Estimates, from a fitted model

# ML-estimated static dielectric constant; ML-estimated Youngs modulus [GPa]
MoS2O9 = 7.4 32.1
PrS9Sb3 = 36.3 46.0
P-421m Sr2CaGe2O7 = 10.4 92
Nd0.85Y0.15TiTaO6 = 39.8 187
Al$_4$MnO$_7$ = 7.6 171
NiFeO$_2$ = 12.7 170
PbTi$_{0.86}$Sn$_{0.14}$O$_3$ = 151 112
Rh$_2$TeO$_6$ = 11.4 234
Y$_2$Ca$_3$SrSb$_2$O$_{12}$ = 16.4 195
BiDyO$_3$ = 30.5 112
Cu$_4$Li$_5$P$_3$O$_{14}$ = 7.4 114
Ni$_{10}$Mg$_2$As$_6$O$_{27}$ = 8.1 167
GdMgO$_3$ = 18.0 206
Nb$_3$LaCa$_3$O$_{12}$ = 34.1 162
FeMoO3 = 16.4 161
GeAgN = 12.1 111
TbNb2Co5O12 = 18.6 163
PbPdNb$_2$HfS$_9$ = 33.3 62
Sr$_2$H$_3$PO$_6$ = 8.5 75
GaNbSr$_4$O$_8$ = 19.8 156
Ba$_2$Gd$_{0.1}$Sm$_{0.9}$NbO$_6$ (C2/m, monoclinic) = 43.1 159
Pnma Ir0.022O4Ru0.198SiZn1.8 = 7.3 119
Sn$_4$Li$_2$Se$_6$S$_3$ = 14.8 37.4
K3NdGe2O7 = 9.4 75
Sr4ErP3O10 = 10.5 97
MoTeWO$_7$ = 19.7 75
SrZrSi$_3$O$_9$ (P$\bar{6}$c2, hexagonal) = 7.9 148
La$_{0.437}$Li$_{0.437}$Sr$_{0.1225}$Pb$_{0.0025}$TiO$_3$ = 108 218
CoReGd$_2$O$_6$ = 18.1 163
rubidium strontium fluoride = 7.1 55
IrMgO$_3$ = 12.8 214
La2MnSnO6 = 20.4 158